Surrogate-model predictions

We ran surrogate r2SCAN+rVV10 on P63/m Ti3Se4(10-10) on P63/mmc Co(10-10) and found that its ideal work of separation (W_sep) is 1.96 J/m2.

We ran surrogate r2SCAN+rVV10 on a RbBr(110)/ScAlO3(100) stack and found that its ideal work of separation (W_sep) is 0.86 J/m2.

We ran surrogate r2SCAN+rVV10 on P213 CoSi(110) on Fm-3m Ir(110) and found that its ideal work of separation (W_sep) is 4.51 J/m2.

When a TaRu(101)/ScPO4(110) stack is calculated with surrogate r2SCAN+rVV10 (remark: this method failed a lab check: work of separation), the ideal work of separation (W_sep) is 1.52 J/m2.